Neural-network predictions for materials that may not exist (not calculations):

1. Mo3Y2Te7S [No. 2], (1-10) surface plane: ML-DFT-r2SCAN E_ads of NH2 (r2SCAN) -0.43 eV
2. ThAs4 [No. 127], (110) surface plane: ML-RPBE O adsorption energy (RPBE) -0.60 eV
3. SnY2LaC [No. 123], (112) surface plane: an ML model of the study of adsorption in HSE06 (starting from r2SCAN's structures) hybrid-DFT (HSE06) adsorption energy for *H -1.18 eV
4. Ta3Te4 [P63/m], (0001) surface: ML-RPBE H adsorption energy (RPBE) -0.89 eV
5. Sn9Sb6OC2 [No. 8], (132) surface plane: ML-DFT-r2SCAN S adsorption energy (r2SCAN) -0.81 eV
6. Sc3MnC4 [Immm], (103) surface: ML-RPBE H adsorption energy (RPBE) -0.88 eV
7. BiRh2Mg [No. 6], (001) surface plane: ML-RPBE DFT-RPBE OH adsorption energy 0.03 eV
8. Na3K2B3 [No. 99], (201) surface plane: ML-RPBE N adsorption energy (RPBE) 0.16 eV
9. Ni4Mn [No. 71], (112) surface plane: ML-BEEF-vdW, on RPBE's structures S adsorption energy (BEEF-vdW) -1.92 eV
10. La2GaSi [Amm2], (111) surface: ML-RPBE DFT-RPBE CO adsorption energy -1.13 eV
11. Ti8Sn2Ge3C3 [P63/mmc], (30-31) surface: an ML model of the study of adsorption in HSE06 (starting from r2SCAN's structures) hybrid-DFT (HSE06) adsorption energy for *O -1.83 eV
12. Zn3CuBa [No. 63], (011) surface plane: ML-RPBE Cl adsorption energy (RPBE) -1.87 eV